Properties predicted by machine learning for real and hypothetical materials

We ran ML-r2SCAN+rVV10 on a-Si$_{0.82}$Ca$_{0.1}$Al$_{0.08}$O$_{0.589}$N$_{0.847}$ (remark: a learned potential made the glass) and found that its Young's modulus is 164 GPa.
We ran ML-r2SCAN+rVV10 on CsAs$_2$S$_4$(001) surface [P$\bar{1}$] and found that its surface energy is 0.22 J/m².